Cu<sub>2</sub>SbN<sub>3</sub> (space group #63); ML-HSE06+D3; predicted band-gap energy: 0.42 eV
Be(OH)<sub>2</sub> (space group #14); ML-hybrid DFT (HSE06); predicted band-gap energy: 7.49 eV